Predictions of a model fitted to DFT for possibly hypothetical materials (not calculations)

Task: estimate the ML-DFT-r2SCAN result for CaPd6Si4 (No. 187).
Answer: plasma frequency ωp 3.67 eV